Surrogate-model predictions

At the surrogate DFT-HSE06 level, the Be_Si–Co_C center in 4H-SiC shows a pair binding energy ((Be_Si–Co_C)′ formed from Be_Si′′ + Co_C^{•}, energy released on pairing) of 2.69 eV.
At the estimated DFT-HSE06 level, the N_As–Fe_i center in zinc-blende GaAs (F-43m, No. 216) shows a pair binding energy ((N_As–Fe_i)^{×} formed from N_As^{×} + Fe_i^{×}, energy released on pairing) of 0.16 eV.
According to surrogate DFT-HSE06, Li on Al's site next to Te on O's site in α-Al2O3 (R-3c) has a pair binding energy (Fermi energy at mid-gap, energy released on pairing) of 0.6 eV.
According to surrogate DFT-HSE06, the N_Si–Fe_i center in c-Si has a pair binding energy ((N_Si–Fe_i)^{•} formed from N_Si^{×} + Fe_i^{•}, energy released on pairing) of 1.02 eV.
At the surrogate DFT-HSE06 level, Mn on Zr's site next to Sn on Zr's site in monoclinic ZrO2 (P21/c) shows a pair binding energy ((Mn_Zr–Sn_Zr)′ formed from Mn_Zr′ + Sn_Zr^{×}, energy released on pairing) of 0.11 eV.
At the surrogate DFT-HSE06 level, the C_B–W_B center in h-BN (P6_3/mmc, No. 194) shows a pair binding energy ((C_B–W_B)^{••} formed from C_B^{•} + W_B^{•}, energy released on pairing) of -0.49 eV.
According to ML-predicted DFT-HSE06, O on N's site next to Sr on Si's site in β-Si3N4 (P63/m) has a pair binding energy ((O_N–Sr_Si)^{••} formed from O_N^{•} + Sr_Si^{•}, energy released on pairing) of 1.19 eV.
At the ML-estimated DFT-HSE06 level, the Re_Ga–C_i center in wurtzite GaN (P6_3mc, No. 186) shows a pair binding energy ((Re_Ga–C_i)^{••} formed from Re_Ga^{•} + C_i^{•}, energy released on pairing) of 0.85 eV.
According to estimated DFT-HSE06, the Ti_Ga–Cu_i center in monoclinic Ga2O3 has a pair binding energy (neutral defects, energy released on pairing) of 0.16 eV.
According to surrogate DFT-HSE06, Ti on Ge's site next to interstitial Li in α-quartz GeO2 (P3121) has a pair binding energy ((Ti_Ge–Li_i)^{•} formed from Ti_Ge^{×} + Li_i^{•}, energy released on pairing) of 0.09 eV.
At the ML-estimated DFT-HSE06 level, the Be_Hf–Sn_Hf center in monoclinic HfO2 (P2_1/c, No. 14) shows a pair binding energy ((Be_Hf–Sn_Hf)′′′′ formed from Be_Hf′′ + Sn_Hf′′, energy released on pairing) of -0.16 eV.
At the ML-DFT-HSE06 level, Mo on In's site next to interstitial Cl in bixbyite In2O3 (Ia-3) shows a pair binding energy (Fermi level at the host's own trapped hole's level, energy released on pairing) of -0.96 eV.